Learned estimates of DFT results.

* Sn(100)/baryte-structured BaSO₄(100) interface: ML-r2SCAN+rVV10 (remark: this method failed a lab check) W_sep 0.3 J/m^2
* Ag(111)/Al-terminated aluminium diboride-structured AlB₂(101̄4) interface: ML-r2SCAN+rVV10 (remark: this method failed a lab check) W_sep 2.0 J/m^2